Output of a DFT surrogate for real and hypothetical materials (not simulated directly).

| Formula | Space group | Method | Elastic constant C33 [GPa] |
|---|---|---|---|
| YBiPdSe3 | Cmcm, no. 63 | ML-r²SCAN | 103 |
| Sr3H2As4O14 | C2/c, no. 15 | ML-r²SCAN | 101 |
| Ti2Ni2RhZrAl2 | P-4m2, no. 115 | ML-r²SCAN | 213 |
| Hf3Zr2Co2 | C2/m, no. 12 | ML-r²SCAN | 177 |
| HfSiS | P4/nmm, no. 129 | ML-r2SCAN+rVV10 | 211 |
| Mg2MoPd9 | P4/mmm, no. 123 | ML-r²SCAN | 209 |
| SrZr3Be4Pt2 | Fmm2, no. 42 | ML-r²SCAN | 150 |
| KBaTaS4 | Pnma, no. 62 | ML-r2SCAN+rVV10 | 48 |
| TlP3F18 | P-3 | ML-r2SCAN+rVV10 | 32 |
| Sr2FeGePPdN2 | R3m, no. 160 | ML-r²SCAN | 149 |
| CaCrMnC2 | I-4m2 | ML-r²SCAN | 144 |
| ScSbO4 | Pnc2, no. 30 | ML-r2SCAN+rVV10 | 277 |
| Y5TaSb4SeS2 | Pmm2, no. 25 | ML-r²SCAN | 142 |
| Sr2MgPt4Si3 | P-4m2, no. 115 | ML-r²SCAN | 157 |
| Y5CS4 | I4/m, no. 87 | ML-r²SCAN | 227 |
| Ca3Al2In7Ga18Ir2Rh | P1, no. 1 | ML-r²SCAN | 114 |
| La2Ir2Zn3 | C2/m, no. 12 | ML-r²SCAN | 138 |
| SrGa4O7 | Pmn21 | ML-r²SCAN | 64 |
| Ba3Y5Al3Pd7 | C2/m | ML-r²SCAN | 75 |
| Sc4RhPt5 | C2/m | ML-r²SCAN | 232 |
| Y2PtAg3Al4 | P-4m2 | ML-r²SCAN | 140 |
| Y6Te2N7O7 | C222_1, no. 20 | ML-r2SCAN+U | 209 |
| MnAgGeS3O | Imma, no. 74 | ML-r²SCAN | 111 |
| AuSnP2Te6 | C2, no. 5 | ML-r2SCAN+rVV10 | 37 |
| TiIrSe4 | Cm | ML-r2SCAN+rVV10 | 100 |
| LaTa4Al8 | I4/mmm | ML-r²SCAN | 252 |
| PdAuAl2Te4 | I-4, no. 82 | ML-r2SCAN+rVV10 | 70 |
| Zn2Fe3Ni3C4 | Cm | ML-r²SCAN | 305 |
| Ag3Zn2Al6 | R-3m, no. 166 | ML-r²SCAN | 145 |
| Ba3Ni2Sb4 | C2/m, no. 12 | ML-r²SCAN | 81 |
| Hf6Zr3As2N | P6_3mc, no. 186 | ML-r²SCAN | 229 |
| CoGeTe3 | R-3, no. 148 | ML-r2SCAN+rVV10 | 20 |